the GeRb$_2$Te$_5$(001) surface (space group I4/mcm) was studied in ML-r2SCAN+rVV10, where its offset of occupied surface levels above the VB edge equals 0.145 eV.
Within ML-r²SCAN, PdSn$_2$Sr$_2$ (space group C2/m) is found to have a lowest of the three principal unscreened plasma energies of 1.97 eV.